Throughout this document, values are a machine-learned model's estimates of what the named functional would produce, not calculations or measurements. Some random noise has been added.

In surrogate r2SCAN, the dopant segregation energy (positive if the dopant prefers the semiconductor interior to every interface site) associated with interstitial W at an interface site in the Rh/Si(001) stack (remark: an idealized interface) is -2.3 eV.
Checked the surrogate r2SCAN segregation energy (negative when the best interface site is more stable than a site inside the semiconductor) for substitutional N on the Si site placed at the ScRu (relaxed from COD 1523180)-on-Si(111) interface (remark: an idealized interface) and got about -2.8 eV.
This section concerns an interface between HfC and SiGe(001) containing one Li atom in an interstitial position (remark: an idealized interface), whose interfacial dopant segregation energy in surrogate r2SCAN is about -1.11 eV.
Note on substitutional Te at the Ru/Si(110) interface (remark: an idealized interface): dopant segregation energy with surrogate r2SCAN is about -2.06 eV.
The short answer is that the surrogate r2SCAN segregation energy for the Ga_Si substitutional defect sitting between the RhSi film and the Si(001) surface (remark: an idealized interface) is -1.0 eV.
In this work, the segregation energy (best interface site versus semiconductor bulk, negative values favour pile-up) for the H interstitial at the junction of amorphous Ba0.8La0.2O1.1 and Si(001) (remark: an idealized interface; a learned potential made the glass) at the surrogate r2SCAN level is -0.8 eV.
The predicted interfacial segregation energy (energy at the preferred interface site, taking the semiconductor interior as zero) for the Cr3Si (A15)/Si(001) heterointerface hosting the Te-on-Si substitution (remark: an idealized interface), using surrogate r2SCAN, is -1.7 eV.
Surrogate r2SCAN puts the interfacial segregation energy for the amorphous Ga0.7La0.3O1.5/Si(001) heterointerface hosting a single O interstitial (remark: an idealized interface; a learned potential made the glass) at -1.3 eV.
Applied to the amorphous Nb0.9Ti0.1O2.45/SiGe(001) heterointerface hosting an interstitial N atom (remark: an idealized interface; a learned potential made the glass), surrogate r2SCAN gives the segregation energy as -1.8 eV.
The surrogate r2SCAN result for the interfacial segregation energy (energy at the preferred interface site, taking the semiconductor interior as zero) of one Li atom in an interstitial position located at the Si(001)/Nb (bcc) boundary (remark: an idealized interface) is -0.61 eV.
The entry for Sn on a host lattice site at the Si(001) face beneath a layer of CuAl2 (remark: an idealized interface) records the surrogate r2SCAN bulk-to-interface transfer energy (dopant energy at the best interface site minus that in the semiconductor) as about -0.6 eV.
This section concerns Se at a site normally held by Si at the junction of amorphous HfO1.22N0.52 and SiGe(001) (remark: an idealized interface; a learned potential made the glass), whose segregation energy per atom (most stable interface position minus a position inside the semiconductor) in surrogate r2SCAN is -1.5 eV.
Within the surrogate r2SCAN approximation, the segregation energy (best interface site versus semiconductor bulk, negative values favour pile-up) for interstitial S sitting between the Hf2Cu film and the SiGe(110) surface (remark: an idealized interface) takes the value -2.12 eV.
At the surrogate r2SCAN level, the interfacial segregation energy for one Ni atom in an interstitial position at the interface of LaGe on Ge(110) (remark: an idealized interface) is -1.57 eV.
